These calculated values have been blurred a little, so none is exact

With approximate HSE06, we obtain for the Sr_Zr-V_O pair in monoclinic ZrO2 (remark: the host may rearrange around Sr_Zr(0)) a binding energy in the neutral charge state of 6.97 eV.
With approximate HSE06, we obtain for N on C's site next to a vacancy of C in 3C-SiC a binding energy of the complex formed via N_C(+1) + v_C(+1) → N_C–v_C(+2) of -0.35 eV.
Calculations on a Hf atom occupying an Al site next to interstitial H in wurtzite AlN with approximate HSE06 yield a binding energy associated with Hf_Al(+1) + H_i(+1) → Hf_Al–H_i(+2) of -0.45 eV.
With approximate HSE06, we obtain for the nearest-neighbour pair of a single In atom replacing Si and Zn occupying one Si site in silicon a binding energy (positive if they attract) (In_Si(0) + Zn_Si(0) → In_Si–Zn_Si(0)) of 1.37 eV.
Calculations on sulfur on the oxygen site paired with a missing oxygen atom in α-quartz SiO2 in P3221 with approximate HSE06 (remark: S_O–v_O(+2) has rearranged away from the named sites; S_O–v_O(+2) may not be converged) yield a binding energy (attraction positive) for S_O(0) + v_O(+2) → S_O–v_O(+2) of 0.78 eV.
Calculations on a nearest-neighbor pair of a missing O atom and N at an O site in m-HfO2 with approximate HSE06 yield a fixed-charge binding energy (q = -2) of -0.43 eV.
With approximate HSE06, we obtain for Ge substituting for Ga and Fe substituting for Ga side by side in wurtzite GaN in P63mc a charge-neutral pair binding energy of 1 eV.
Calculations on substitutional Al on the Hf sublattice next to La substituting for Hf in HfZrO4 in Pc (an ordered alloy) with approximate HSE06 (remark: the host may rearrange around Al_Hf–La_Hf(0)) yield a neutral complex dissociation energy of 1.23 eV.